Estimates, from a fitted model

# ML-estimated ΔH_f [eV/atom]
NbP4 = -0.50
Sn4P0.1As2.9 = -0.11
Mg2Rh = -0.40
FeGe3 = -0.04
Nd2Zn5Ga = -0.48
LuH2O2F = -2.62
LaO2 = -3.27
LuFe = -0.11